Rough figures, taken from calculations and perturbed at random.

Using approximate HSE06, we find that the complex binding energy (Fermi level at the conduction band minimum, isolated defects minus complex) for the (Te(As)–C(As)) defect complex in cubic GaAs is about 0.34 eV.
Applied to the (N(O)–F(O)) defect complex in α-quartz GeO2 (P3_121) (remark: F_O–N_O(0) has rearranged away from the named sites), approximate HSE06 gives the complex binding energy (Fermi level in the middle of the gap, isolated defects minus complex) as 2.5 eV.
For a system consisting of the (F(O)–Al(Y)) defect complex in cubic Y2O3 (Ia-3), the approximate PBE0 complex binding energy ((Al(Y)-F(O)) (q = +2) from Al(Y) (q = +1) + F(O) (q = +1), isolated defects minus complex) is about 0.21 eV.
Within the approximate PBE0 approximation, the complex binding energy ((Ti(Ga)-V(O)) (q = 0) from Ti(Ga) (q = 0) + V(O) (q = 0), isolated defects minus complex) for Ti on Ga's site next to a vacancy of O in beta-Ga2O3 (C2/m) takes the value 0.0 eV.
We consider the (B(Ga)–B(Ga)) defect complex in wurtzite GaN, for which the approximate HSE06 complex binding energy (Fermi level at the valence band maximum, isolated defects minus complex) is 0.7 eV.
In this work, the complex binding energy ((B(Si)-O(N)) (q = 0) from B(Si) (q = -1) + O(N) (q = +1), isolated defects minus complex) for the (O(N)–B(Si)) defect complex in Si2N2O (Cmc2_1) at the approximate r²SCAN level is 2.34 eV.
As for the (H(i)–Ta(Hf)) defect complex in polar orthorhombic HfO2 (Pca2_1), the complex binding energy ((Ta(Hf)-H(i)) (q = -1) from Ta(Hf) (q = 0) + H(i) (q = -1), isolated defects minus complex) with approximate PBE0 comes out at about 0.12 eV.
As for the (Mg(Al)–Be(Al)) defect complex in wurtzite AlN (P6_3mc), the complex binding energy (Fermi level at the conduction band minimum, isolated defects minus complex) with approximate HSE06 comes out at -0.5 eV.
Within approximate PBE0, the complex binding energy ((Ga(Hf)-Sc(Hf)) (q = -4) from Ga(Hf) (q = -3) + Sc(Hf) (q = -1), isolated defects minus complex) for the (Sc(Hf)–Ga(Hf)) defect complex in HfZrO4 (hafnium zirconium oxide) (Pc, an ordered alloy) (remark: Ga_Hf–Sc_Hf(-4) can rearrange into a lower defect; some electrons of Ga_Hf–Sc_Hf(-4) may be the host's own; the host may rearrange around Ga_Hf–Sc_Hf(-4); some electrons of Ga_Hf(-3) may be the host's own; the host may rearrange around Ga_Hf(-3)) comes to -0.4 eV.
As for La on Hf's site next to Sc on Hf's site in HfZrO4 (Pc, an ordered alloy), the complex binding energy ((La(Hf)-Sc(Hf)) (q = -2) from La(Hf) (q = -1) + Sc(Hf) (q = -1), isolated defects minus complex) with approximate r²SCAN comes out at 0.2 eV.
For the (Co(i)–C(Si)) defect complex in diamond cubic Si, the approximate HSE06 complex binding energy (Fermi level at the valence band maximum, isolated defects minus complex) is about -0.4 eV.
Note that the approximate r²SCAN complex binding energy ((N(O)-Y(Al)) (q = +4) from N(O) (q = +3) + Y(Al) (q = +1), isolated defects minus complex) for N on O's site next to Y on Al's site in α-Al2O3 (R-3c) (remark: N_O–Y_Al(+4) may not be converged; the host may rearrange around N_O–Y_Al(+4)) is 0.54 eV.
